These calculated values have been blurred a little, so none is exact.

The entry for the (Ge_Zr + Ga_Zr) complex in monoclinic O2Zr (P2_1/c) records the approximate PBE0 transition level above valence band (-1/-3) as 4.0 eV.
The approximate r2SCAN value of the transition level above valence band (-3/-4) for the (V_Ga + Zn_Ga) complex in zincblende GaP (F-43m) (remark: Zn_Ga–v_Ga can rearrange into a lower defect) is 2.14 eV.
Within approximate HSE06, the binding energy (positive if they attract) (between neutral defects) for Mg on Al's site next to N on O's site in theta-Al2O3 (C2/m) comes to 0.93 eV.
The short answer is that the approximate r2SCAN solute-vacancy binding energy (positive if they attract) for vanadium migration by the vacancy mechanism in Au (Fm-3m, fcc, on Au's site, paired with a vacancy of Au) is about 0.09 eV.
Modelling Ca2Ta2O7(100)/hexagonal CdSe(11-20) with approximate r2SCAN+rVV10 with HSE06 band edges, one finds that the conduction offset (film less substrate) is 0.59 eV.
